Ni2CoSc in Amm2, No. 38, (100) facet by ML-r2SCAN -> r²SCAN adsorption energy of F -2.34 eV
RuFe in Pm-3m, No. 221, (110) facet by an ML model of the study of adsorption in HSE06 (starting from r2SCAN's structures) -> H adsorption energy (HSE06) -0.78 eV